Formula & Theory & Remark & Elastic modulus [GPa] \\
\hline
Nb2O5–Ga2O3–HfO2 glass (75.5 mol% Nb2O5, 13.2 mol% Ga2O3, 11.3 mol% HfO2) & ML-r2SCAN+rVV10 & a learned potential made the glass & 70 \\
SiO2–GeO2–Al2O3–B2O3 glass (47.9 mol% SiO2, 29.4 mol% GeO2, 12.9 mol% Al2O3, 9.8 mol% B2O3) & ML-r2SCAN+rVV10 & a learned potential made the glass & 58 \\
Y2O3–Nb2O5–Al2O3–La2O3 glass (46 mol% Y2O3, 31 mol% Nb2O5, 16 mol% Al2O3, 7 mol% La2O3) & ML-r2SCAN+rVV10 & a learned potential made the glass & 106 \\
La24In5S71 glass (at.%) & ML-r2SCAN+rVV10 & a learned potential made the glass & 37.5 \\
amorphous Ta57Ti35Bi8 oxide & ML-r2SCAN+rVV10 & a learned potential made the glass & 95 \\
Ga78Si19S3 glass (at.%) & ML-r2SCAN+rVV10 & a learned potential made the glass & 81 \\
amorphous Mo88Sr12 oxynitride with 6% N & ML-r2SCAN+rVV10 & a learned potential made the glass & 46.6 \\
amorphous Ti86Si14 oxide & ML-r2SCAN+rVV10 & a learned potential made the glass & 111 \\
Fe84Ta9Zr7 glass (at.%) & ML-r2SCAN & a learned potential made the glass; the modulus is about 15% above a fully relaxed glass's & 138 \\
Ru56Al25Hf19 glass (at.%) & ML-r2SCAN & a learned potential made the glass; the modulus is about 15% above a fully relaxed glass's & 149 \\
Zr69Nb31 glass (at.%) & ML-r2SCAN & a learned potential made the glass; the modulus is about 15% above a fully relaxed glass's & 67 \\
Nb34Ce8N23H35 glass (at.%, 2.279 g/cm3) & ML-r2SCAN+rVV10 & a learned potential made the glass & 162 \\
amorphous B62Si20S14Ca4 oxide & ML-r2SCAN+rVV10 & a learned potential made the glass & 37.5 \\
Zr0.55Al0.45O1.12N0.44 glass & ML-r2SCAN+rVV10 & a learned potential made the glass & 153 \\
La2O3–SiO2–Ta2O5 glass (44.8 mol% La2O3, 40 mol% SiO2, 15.2 mol% Ta2O5) & ML-r2SCAN+rVV10 & a learned potential made the glass & 81 \\
amorphous Sn82Ga18 oxide & ML-r2SCAN+rVV10 & a learned potential made the glass & 130 \\